Surrogate-model predictions

Compound; Symmetry; System; Functional; Remark; Result
wurtzite GaN; -; I on N's site next to Mn on Ga's site; estimated HSE06; shallow levels aren't counted; +2/+1 thermodynamic level (from VBM) 0.87 eV
θ-Al2O3; C2/m; gallium at an aluminum site paired with a C_i interstitial; estimated HSE06; shallow levels aren't counted; transition level above valence band (0/-1) 4.73 eV
monoclinic HfO2; -; Se_O substitutional defect and Ti at a site normally held by Hf on neighbouring sites; ML-HSE06; shallow levels aren't counted; transition level above valence band (+2/0) 1.88 eV
Hf0.5Zr0.5O2 in hafnia's polar orthorhombic form, with Hf and Zr in alternate (001) planes; -; In at a site normally held by Zr next to Be substituting for Hf; ML-HSE06; shallow levels aren't counted; -1/-3 charge-state transition energy above the VBM 1.7 eV